Estimates, from a fitted model

Each compound, then its ML-estimated refractive index n
KCuHSeO5 | 1.69
Cs7Mg2Tl2Br10Cl7 | 1.75
Mg3Ga2Si3O12 | 1.74
ZnTeO4 | 2.00
La0.56Sr1.44MnO4 | 2.26
HgAu2Cl4 | 2.09
Hf2Sc3Te4Br9Cl24 | 1.93
CaZn(GeS3)2 | 2.32